KGaO₂ (potassium gallium oxide) (No. 122) | ML-r2SCAN, quasi-harmonic to first order | r²SCAN orientation-averaged coefficient of linear thermal expansion at 300 K: 11.7 10⁻⁶/K